Predictions of a model fitted to DFT for materials that may not exist (not first-principles results).

[ML-r²SCAN] Sm3VRe2C4 in C2/m (remark: 4f levels left out): predicted band gap = 0.00 eV
[ML-r²SCAN+rVV10] rock salt-structured VC(110) covered by Al3Sc(111) (remark: this method failed a lab check): work of separation = 3.97 J/m²